Estimates, from a fitted model

# ML-estimated Debye temperature Θ_D [K]; ML-estimated shear modulus [GPa]; ML-estimated melting point [kelvins]; ML-estimated volume per atom V₀ [Å³]
Cd2.9In0.1As2 184, 20, 983, 25.3
Si5Zn6 402, 47, 818, 17.26
MoTaHoMnZr (Im-3m) 263, 50, 1683, 19.38
Eu2MgZn2CuGe3 269, 38, 1208, 20.1
Hf9P11 353, 80, 2403, 17.61
OP (Cmcm) 316, 13, 619, 16.18
NaNi3Ge 323, 46, 1234, 13.86
Ga3MoAs3P2 342, 52, 1276, 19.52
Al6Mo6C (Fd-3m) 433, 100, 1833, 14.32
CeAg3P 202, 30, 1328, 20.2
EuNiPb 173, 26, 1167, 23.5
Nd2Ge2O7 435, 56, 1739, 13.26
Pr(In3Co)4 260, 45, 1081, 20.7
LuTi1.9Nb0.1Ga4 346, 62, 1533, 17.25
Ta0.15Hf0.85B1.97 (P6/mmm) 677, 240, 3454, 9.76
Ce6ZnSb15 214, 32, 1435, 28.2
SmTiNb (Im-3m) 205, 24, 1434, 22.5
Tb3Al2C6 467, 80, 1999, 13.53
Ca1.2Dy2.8Ag0.948Mg 188, 17, 1015, 29.9
LaRuSb 238, 39, 1820, 23.8
Pr2Si1.4Ir0.6O7 426, 57, 1904, 12.89
Sr3CaCd6Fe2As8 229, 30, 1292, 23.7
GdTa2Pt3 256, 80, 2407, 17.94
LaFePO0.96F0.04 362, 52, 1827, 16.80
Mg2PPd3 291, 48, 1434, 15.26
ZrP0.8S1.2 390, 57, 1711, 18.24
PrPdPt 228, 48, 1825, 19.27
GeTePbSe 154, 13, 880, 28.2
FeAg2SnSe4 179, 15, 978, 25.8
Dy2Se3 235, 33, 1923, 25.4
ScTaTi 262, 39, 1830, 19.92
Au4Cl2O7 203, 21, 798, 15.91